Sr3CrF8 (Immm); ML-r2SCAN+U; Curie–Weiss temperature: 5 K
Cu2(SeO3)2(SeO4) (Cmc21); ML-r2SCAN+rVV10; equivalent Debye temperature for the first phonon frequency moment: 725 K
orthorhombic LaMg₂O₂(PO₄) (Pnma); ML-r²SCAN; intensity of the strongest IR band: 833 km/mol
tetragonal Sr₂Pt₃CuGa₄ (P4̄m2); ML-r²SCAN; energy of the lowest-lying plasmon: 12.6 eV
Tb2PAgC (P4/mmm); ML-r²SCAN; figure of merit ρλ along the optimal transport axis: 38.1 ×10⁻¹⁶ Ω m²
monoclinic Sr₃Cr₄Sb₃Ru₂ (C2); ML-r²SCAN; average interband ε₂ between 800 and 2500 nm: 18.7
orthorhombic MoIn₁₄Co (Pnnm); ML-r²SCAN; largest atom-resolved magnetic moment: 1.30 Bohr magnetons
orthorhombic V₅Au₆Ni (Immm); ML-r²SCAN; figure of merit ρλ along the optimal transport axis: 16.6 ×10⁻¹⁶ Ω m²